Estimates for ideal, clean interfaces

Formula, Method, Interface separation energy [J/m²]
I41/amd MoB(001) on P6/mmm NdGa2(0001), ML-estimated r²SCAN+rVV10, 3.3